Within ML-r2SCAN and r2SCAN+rVV10, wurtz-stannite Cu2FeSiS4 is found to have an electronic permittivity of 7.62. Within ML-DFT-r2SCAN, rhombohedral KBiTe2 in R-3m is found to have an electronic permittivity of 10.3. triclinic ThInP5O16 in P-1 was studied in ML-DFT-r2SCAN, where its electronic permittivity by r2SCAN equals 2.67. Within ML-DFT-HSE06, Sr5V3O12I in P63/m is found to have an electronic permittivity of 3.35. triclinic Ba3SrSm8F32 in P1 was studied in ML-PBE0, where its electronic permittivity equals 2.40. Within ML-DFT-r2SCAN, cubic Ba2LaHfSbSeO10 in Fm-3m is found to have an electronic permittivity of 4.81. Ba2TbNbO6 in I4/m was studied in ML-DFT-HSE06, where its electronic permittivity equals 4.23. monoclinic Ca2SiO4 (dicalcium silicate) in P2_1/c was studied in ML-DFT-r2SCAN, where its electronic permittivity equals 3.05. Within ML-DFT-r2SCAN, monoclinic Mg4TaNbN6 in C2 is found to have an electronic permittivity by r2SCAN of 7.85. orthorhombic Zn2SnHfN4 in Pmn2_1 was studied in ML-DFT-HSE06, where its electronic permittivity equals 5.79. Within ML-DFT-HSE06, orthorhombic Ba3SrCu8O12 in Cmmm is found to have an electronic permittivity of 4.75. Within ML-DFT-r2SCAN, triclinic Mg2(SO4)S in P-1 is found to have an electronic permittivity by r2SCAN of 3.02. Within ML-HSE06, on the structure from r2SCAN, orthorhombic MgFe2SnO6 in Ama2 is found to have an electronic permittivity of 4.32. rhombohedral Ba3SbInS6 in R-3c was studied in ML-DFT-HSE06, where its electronic permittivity equals 6.28. Within ML-DFT-r2SCAN, AgScGeS3 in Cmcm is found to have an electronic permittivity of 10.4. tetragonal NbP2S8 in P-4n2 was studied in ML-DFT-r2SCAN, where its electronic permittivity equals 4.78.